Formula; Space group; Case; Method; Remark; Result
GeLi8N2O3; I-4m2; -; ML-DFT-r2SCAN; -; valence-band hole effective mass 2.70 m0
SrTiO3; Ima2; (100) surface; ML-DFT-r2SCAN; -; surface energy σ 1.23 J/m2
magnesium cobalt vanadium oxide (MgCo2V2O8); C2/m; -; ML-r²SCAN+U; without LO-TO splitting; top zone-centre optical mode 885 cm^-1
Au(111) on YTaO4(010) (M′-fergusonite structure); -; -; ML-r²SCAN+rVV10; this method failed a lab check; W_sep 0.51 J/m2
Au(110)/1L-PtS2 contact; -; -; ML-r²SCAN+rVV10 with HSE06 band edges; this method failed a lab check; Schottky barrier to the conduction band 0.84 eV
ruthenium hafnium zirconium oxide (RuHf3Zr12O32); C2; -; ML-DFT-HSE06; -; ΔH_f -3.42 eV/atom
CaCe2S8SrTl4; P3; -; ML-r²SCAN+rVV10; -; average electron effective mass 33 m0
R-3m CuCrO2(01-12)/P63mc ZnO(10-10); -; -; ML-r²SCAN+rVV10 with HSE06 band edges; -; E_v(CuCrO2) - E_v(ZnO) 1.15 eV